Machine-learning estimates, not calculations

| Formula | Theory | Remark | Interfacial work of separation [J/m2] |
|---|---|---|---|
| Tl(0001) on ZrO2(210) (polar orthorhombic hafnia structure) | ML-estimated r2SCAN+rVV10 | this method failed a lab check: a work of adhesion's change between two substrates | 0.61 |